Machine-learning estimates for materials that may not exist:

[ML-r²SCAN, quasi-harmonic to first order] ScAg4 (space group I4/m, no. 87): mean linear thermal expansion coefficient at 300 K from r2SCAN = 16.7 ×10⁻⁶ K⁻¹
[ML-r²SCAN, quasi-harmonic to first order] CaMg2 (space group Fd-3m, no. 227): mean linear thermal expansion coefficient at 300 K from r2SCAN = 19.3 ×10⁻⁶ K⁻¹
[ML-r2SCAN meta-GGA] Ba2P2SO9 (space group P-1, no. 2): average linear thermal expansion coefficient at 300 K = 13.6 ×10⁻⁶ K⁻¹
[ML-r²SCAN, quasi-harmonic to first order] FeWCo (space group Cmcm): mean linear thermal expansion coefficient at 300 K from r2SCAN = 8.0 ×10⁻⁶ K⁻¹
[ML-r²SCAN+rVV10] SrLa3Sc3Ag3SbSe10 (space group P-1): average linear thermal expansion coefficient at 300 K = 12.7 ×10⁻⁶ K⁻¹
[ML-r2SCAN meta-GGA] Zr5Pt3 (space group P63/mcm): average linear thermal expansion coefficient at 300 K = 8.8 ×10⁻⁶ K⁻¹
[ML-r2SCAN meta-GGA] VB (space group Fm-3m, no. 225): average linear thermal expansion coefficient at 300 K = 5.3 ×10⁻⁶ K⁻¹
[ML-r²SCAN, quasi-harmonic to first order] BaSrYTaO6 (space group P21, no. 4): mean linear thermal expansion coefficient at 300 K from r2SCAN = 8.1 ×10⁻⁶ K⁻¹
[ML-r²SCAN+rVV10, quasi-harmonic to first order] Ca4Hg3Sb (space group I4/mmm, no. 139): mean linear thermal expansion coefficient at 300 K from r2SCAN = 19.9 ×10⁻⁶ K⁻¹
[ML-r²SCAN, quasi-harmonic to first order] Na7Ca8Ag9 (space group R-3m, no. 166): mean linear thermal expansion coefficient at 300 K from r2SCAN = 25.9 ×10⁻⁶ K⁻¹
[ML-r²SCAN, quasi-harmonic to first order] LiZn2GaS4 (space group I-42m, no. 121): mean linear thermal expansion coefficient at 300 K from r2SCAN = 8.2 ×10⁻⁶ K⁻¹
[ML-r²SCAN, quasi-harmonic to first order] TbCr6Fe7Ge10 (space group Amm2, no. 38): mean linear thermal expansion coefficient at 300 K from r2SCAN = 13.8 ×10⁻⁶ K⁻¹
[ML-r²SCAN, quasi-harmonic to first order] RhTaO4 (space group I41md, no. 109): mean linear thermal expansion coefficient at 300 K from r2SCAN = 3.0 ×10⁻⁶ K⁻¹
[ML-r²SCAN, quasi-harmonic to first order] CdTi5Nb6O26 (space group P2/m, no. 10): mean linear thermal expansion coefficient at 300 K from r2SCAN = 5.5 ×10⁻⁶ K⁻¹
[ML-r2SCAN meta-GGA] Ca3Nb2Cl2O9 (space group Pmmm): average linear thermal expansion coefficient at 300 K = 10.4 ×10⁻⁶ K⁻¹
[ML-r2SCAN meta-GGA] Ba7Li4Ti14O38 (space group Cmce): average linear thermal expansion coefficient at 300 K = 9.0 ×10⁻⁶ K⁻¹
[ML-r²SCAN+rVV10] Li3CeSb2 (space group P-3m1, no. 164): average linear thermal expansion coefficient at 300 K = 18.9 ×10⁻⁶ K⁻¹
[ML-r2SCAN meta-GGA] (N2)(N2O4) (space group P21/c): average linear thermal expansion coefficient at 300 K = 32.2 ×10⁻⁶ K⁻¹
[ML-r²SCAN, quasi-harmonic to first order] Cu6Zn2Si (space group Imm2, no. 44): mean linear thermal expansion coefficient at 300 K from r2SCAN = 17.9 ×10⁻⁶ K⁻¹
[ML-r²SCAN, quasi-harmonic to first order] PtCu2Zn3 (space group P-3m1): mean linear thermal expansion coefficient at 300 K from r2SCAN = 16.7 ×10⁻⁶ K⁻¹
[ML-r2SCAN meta-GGA] Gd3Cu3Sb4 (space group I-43d, no. 220): average linear thermal expansion coefficient at 300 K = 13.7 ×10⁻⁶ K⁻¹
[ML-r²SCAN, quasi-harmonic to first order] SrB2C16 (space group Cmmm): mean linear thermal expansion coefficient at 300 K from r2SCAN = 2.7 ×10⁻⁶ K⁻¹
[ML-r²SCAN+rVV10, quasi-harmonic to first order] SO2Cl2 (space group P21/c, no. 14): mean linear thermal expansion coefficient at 300 K from r2SCAN = 30.3 ×10⁻⁶ K⁻¹
[ML-r²SCAN, quasi-harmonic to first order] In4Bi9Pb3 (space group Pm-3m, no. 221): mean linear thermal expansion coefficient at 300 K from r2SCAN = 20.8 ×10⁻⁶ K⁻¹